Task: estimate the ML-HSE06 result for the (111) facet of cesium lead cadmium fluoride Cs2PbCdF6 (space group Fm-3m, no. 225) (from the bulk band edges).
Answer: VBM depth below vacuum 5.58 eV

Task: estimate the ML model of a dielectric-dependent hybrid + spin-orbit coupling result for the PbZrxTi1−xO3 (x = 0.75)/Sr0.5Pb0.5Hf0.75Ti0.25O3 interface (substrate: BaTiO3(001)) (remark: this method failed a lab check).
Answer: CBO (Sr0.5Pb0.5Hf0.75Ti0.25O3 − PbZr0.75Ti0.25O3) 0.32 eV

Q: What does ML-r²SCAN give for ScAg2BiTe2Se2 (space group R3m, no. 160) (temperature: 300)?
A: The lattice contribution to the thermal conductivity at 300 K (directional average, single isotope per element, r2SCAN + BTE) is 0.60 W/m·K.

Task: estimate the ML-r²SCAN result for intermetallic Ta3W2Pd (space group P4/mmm, no. 123).
Answer: estimated band gap 0.00 eV

Task: estimate the ML-RPBE result for intermetallic TiRh(110) (space group Pm-3m, no. 221).
Answer: RPBE-calculated adsorption energy E_ads for OH -1.45 eV

Q: What does ML-r²SCAN give for Zr3Zn5Ni16PdPt14 (space group P-62m, no. 189)?
A: The bulk modulus K is 207 GPa.

Task: estimate the ML-r²SCAN result for Al0.5Hf0.31Si0.11Ti0.08O1.75 glass (remark: a learned potential made the glass).
Answer: static k value 12.0

Q: What does ML-r²SCAN give for intermetallic TiNbZn(21-30) (space group P6_3/mmc, no. 194)?
A: The work function is 4.27 eV.